Rough figures, taken from calculations and perturbed at random.

We report the approximate HSE06 E_bind (energy released on pairing) for neutral defects for C on O's site next to Ti on Al's site in α-Al2O3 (R-3c) as about 2.48 eV.
The table lists the approximate HSE06 E_bind (energy released on pairing) for neutral defects for the (N_{C} + P_{Si}) complex in 3C-SiC (F-43m, no. 216) as -1.21 eV.
Approximate HSE06 | the (C_{Si} + O_{N}) complex in beta-Si3N4 (remark: the host may rearrange around O_N(0)) | E_bind (energy released on pairing) for neutral defects | 2.85 eV
Question: For Au on Si's site next to Sn on Si's site in diamond cubic Si (Fd-3m), what is the E_bind (energy released on pairing) for neutral defects in approximate HSE06? Answer: about 0.23 eV.
If you need the E_bind (energy released on pairing) for neutral defects for the (Ca_{Zr} + Ca_{Zr}) complex in monoclinic ZrO2 (P21/c, no. 14) (remark: the host may rearrange around Ca_Zr–Ca_Zr(0); the host may rearrange around Ca_Zr(0)), approximate HSE06 gives about 0.36 eV.
The E_bind (energy released on pairing) for neutral defects that approximate HSE06 assigns to the (Si_{Ga} + N_{i}) complex in α-GaN is 1.5 eV.
[approximate HSE06] The E_bind (energy released on pairing) for neutral defects for Ga on Hf's site next to La on Zr's site in HfZrO4 (Pc, an ordered alloy) (remark: the host may rearrange around Ga_Hf–La_Zr(0)) is 1.73 eV.
What does approximate HSE06 give for the E_bind (energy released on pairing) for neutral defects of the (In_{Ge} + Si_{Ge}) complex in diamond-cubic Ge? about 0.10 eV.
Entry for the (O_{i} + O_{i}) complex in corundum (Al2O3): approximate HSE06 E_bind (energy released on pairing) for neutral defects = 0.64 eV.
Turning to the (Si_{Hf} + Vac_{O}) complex in zircon-type HfSiO4, the approximate HSE06 E_bind (energy released on pairing) for neutral defects amounts to about -0.04 eV.
The entry for As on Si's site next to Be on Si's site in 4H-SiC (P63mc) records the approximate HSE06 E_bind (energy released on pairing) for neutral defects as about 3.06 eV.
Within the approximate HSE06 approximation, the E_bind (energy released on pairing) for neutral defects for the (Al_{Zn} + Vac_{S}) complex in cubic ZnS takes the value about 0.32 eV.
The approximate HSE06 prediction for the E_bind (energy released on pairing) for neutral defects of Al on Si's site next to interstitial Cu in diamond cubic Si (Fd-3m) is 1.81 eV.
